Surrogate-model predictions

With surrogate HSE, we obtain for a Sb-for-Hf substitution adjacent to a Sc-for-Hf substitution in ordered Hf<sub>0.5</sub>Zr<sub>0.5</sub>O<sub>2</sub> [Pc, #7] (ordered alloy structure) (remark: shallow levels aren't counted) a (+/0) level relative to the valence band maximum of 0.58 eV.
With ML-estimated r²SCAN, we obtain for Pt migration by the interstitial mechanism in ZnS [F-43m] (zinc-blende, charge +2) a migration barrier of 1.03 eV.
With ML-HSE, we obtain for Hf migration by the interstitial mechanism in GaSb [F-43m] (zinc-blende, charge +4) a migration barrier of 1.9 eV.
Calculations on a Lu-for-Zr substitution adjacent to a Mg-for-Zr substitution in monoclinic zirconia [P2<sub>1</sub>/c, #14] with ML-estimated HSE yield an E<sub>bind</sub> for (Lu<sub>Zr</sub>–Mg<sub>Zr</sub>)<sup>-</sup> formed from Lu<sub>Zr</sub><sup>-</sup> + Mg<sub>Zr</sub><sup>0</sup> (> 0 is attractive) of 0.4 eV.
With ML-predicted r²SCAN, we obtain for Pd hopping between interstitial positions in scandium oxide [Ia-3, #206] (bixbyite, charge state +2) a migration barrier of 1.89 eV.
With ML-predicted HSE, we obtain for F on C's site next to O on C's site in C [Fd-3m] (remark: shallow levels aren't counted) a (0/−) level relative to the valence band maximum of 3.74 eV.
With estimated HSE, we obtain for a Na-for-Al substitution adjacent to a vacant O site in corundum (alumina) (remark: shallow levels aren't counted) a (+/0) level relative to the valence band maximum of 0.74 eV.
Calculations on a C-for-Si substitution adjacent to a Ni-for-Si substitution in zinc-blende Si<sub>0.5</sub>Ge<sub>0.5</sub> (ordered alloy structure) with estimated HSE yield an E<sub>bind</sub> for Fermi energy at the conduction band edge (> 0 is attractive) of 0.12 eV.
Calculations on vacancy-assisted diffusion of substitutional Br on N sites in boron nitride [P6<sub>3</sub>/mmc, #194] (hexagonal, charge state -1) with estimated HSE yield a migration barrier of 5.73 eV.
Calculations on Pd migration by the interstitial mechanism in AlN [P63mc] (wurtzite, charge +1) with ML-predicted r²SCAN yield a migration barrier of 0.99 eV.
With ML-estimated HSE, we obtain for a Mg-for-W substitution adjacent to a Mg-for-W substitution in 2H-tungsten disulfide [P6<sub>3</sub>/mmc, #194] (remark: shallow levels aren't counted) a (2−/3−) level relative to the valence band maximum of 1.08 eV.
Calculations on a Ga-for-S substitution adjacent to a vacant Mo site in 2H-molybdenum disulfide [P6<sub>3</sub>/mmc, #194] with surrogate HSE yield an E<sub>bind</sub> for (Ga<sub>S</sub>–Va<sub>Mo</sub>)<sup>2-</sup> formed from Ga<sub>S</sub><sup>-</sup> + Va<sub>Mo</sub><sup>-</sup> (> 0 is attractive) of 2.15 eV.
With ML-r²SCAN, we obtain for As hopping between interstitial positions in beryllium oxide [P6<sub>3</sub>mc, #186] (wurtzite, charge state +3) a migration barrier of 2.17 eV.
With ML-estimated r²SCAN, we obtain for Ni hopping between interstitial positions in magnesium oxide (charge state +1) a migration barrier of 0.28 eV.
With surrogate HSE, we obtain for a Be-for-Hf substitution adjacent to a Se-for-O substitution in monoclinic hafnium oxide [P2<sub>1</sub>/c, #14] an E<sub>bind</sub> for (Be<sub>Hf</sub>–Se<sub>O</sub>)<sup>2+</sup> formed from Be<sub>Hf</sub><sup>0</sup> + Se<sub>O</sub><sup>2+</sup> (> 0 is attractive) of 5.09 eV.
Calculations on a Fe-for-Ga substitution adjacent to a La-for-Ga substitution in gallium nitride with ML-predicted HSE yield an E<sub>bind</sub> for (Fe<sub>Ga</sub>–La<sub>Ga</sub>)<sup>0</sup> formed from Fe<sub>Ga</sub><sup>0</sup> + La<sub>Ga</sub><sup>0</sup> (> 0 is attractive) of 0.13 eV.
With surrogate HSE, we obtain for a Ti-for-Ga substitution adjacent to a Ti-for-Ga substitution in β-gallium oxide (remark: shallow levels aren't counted) a (2+/+) level relative to the valence band maximum of 3.11 eV.
With estimated r²SCAN, we obtain for vacancy-assisted diffusion of substitutional Ca on C sites in silicon carbide [F-43m, #216] (3C, charge state -4) a migration barrier of 4.28 eV.
With ML-r²SCAN, we obtain for vacancy-assisted diffusion of substitutional I on F sites in yttrium fluoride [Pnma, #62] (orthorhombic, charge state -1) a migration barrier of 2.2 eV.
With estimated HSE, we obtain for a Ga-for-In substitution adjacent to a vacant In site in indium phosphide an E<sub>bind</sub> for (Ga<sub>In</sub>–Va<sub>In</sub>)<sup>3-</sup> formed from Ga<sub>In</sub><sup>0</sup> + Va<sub>In</sub><sup>3-</sup> (> 0 is attractive) of -0.02 eV.
Calculations on a Nb-for-Y substitution adjacent to a vacant O site in cubic yttrium oxide [Ia-3, #206] with ML-estimated HSE (remark: shallow levels aren't counted) yield a (+/0) level relative to the valence band maximum of 4.25 eV.
With ML-predicted HSE, we obtain for a K-for-Sn substitution adjacent to Fe in an interstitial position in tetragonal rutile tin dioxide (remark: shallow levels aren't counted) a (2+/+) level relative to the valence band maximum of 0.27 eV.
With ML-predicted r²SCAN, we obtain for Zr hopping between interstitial positions in aluminum arsenide (charge state +1) a migration barrier of 2.11 eV.
With ML-predicted HSE, we obtain for a Ba-for-Si substitution adjacent to a P-for-Si substitution in quartz (silica) [P3<sub>2</sub>21, #154] an E<sub>bind</sub> for (Ba<sub>Si</sub>–P<sub>Si</sub>)<sup>-</sup> formed from Ba<sub>Si</sub><sup>2-</sup> + P<sub>Si</sub><sup>+</sup> (> 0 is attractive) of 2.61 eV.
Calculations on C migration by the interstitial mechanism in Si [Fd-3m] (diamond-cubic, charge -1) with estimated r²SCAN yield a migration barrier of 0.62 eV.
Calculations on interstitial F next to interstitial H in zinc-blende GaAs [F-43m] with estimated HSE yield an E<sub>bind</sub> for Fermi energy at the conduction band edge (> 0 is attractive) of 0.07 eV.
Calculations on Mo hopping between interstitial positions in hafnium silicate [I4<sub>1</sub>/amd, #141] (zircon-type, charge state +3) with estimated HSE yield a migration barrier of 1.03 eV.
Calculations on a C-for-Ge substitution adjacent to a Ta-for-Ge substitution in rutile germanium dioxide [P4<sub>2</sub>/mnm, #136] with ML-HSE yield an E<sub>bind</sub> for (C<sub>Ge</sub>–Ta<sub>Ge</sub>)<sup>0</sup> formed from C<sub>Ge</sub><sup>0</sup> + Ta<sub>Ge</sub><sup>+</sup> + e⁻ (> 0 is attractive) of 0.57 eV.
With ML-estimated r²SCAN, we obtain for I hopping between interstitial positions in ordered In<sub>0.5</sub>Ga<sub>0.5</sub>As [P-4m2, #115] (ordered zinc-blende, charge state +1) a migration barrier of 0.84 eV.
With ML-estimated HSE, we obtain for a C-for-N substitution adjacent to a C-for-N substitution in β-silicon nitride an E<sub>bind</sub> for (C<sub>N</sub>–C<sub>N</sub>)<sup>+</sup> formed from C<sub>N</sub><sup>0</sup> + C<sub>N</sub><sup>+</sup> (> 0 is attractive) of 0.71 eV.
With estimated HSE, we obtain for a Li-for-La substitution adjacent to a Ti-for-La substitution in A-type lanthanum oxide an E<sub>bind</sub> for (Li<sub>La</sub>–Ti<sub>La</sub>)<sup>+</sup> formed from Li<sub>La</sub><sup>0</sup> + Ti<sub>La</sub><sup>+</sup> (> 0 is attractive) of 0.58 eV.
With ML-HSE, we obtain for a Li-for-Zn substitution adjacent to Co in an interstitial position in zinc oxide an E<sub>bind</sub> for (Li<sub>Zn</sub>–Co<sub>i</sub>)<sup>0</sup> formed from Li<sub>Zn</sub><sup>-</sup> + Co<sub>i</sub><sup>+</sup> (> 0 is attractive) of 0.92 eV.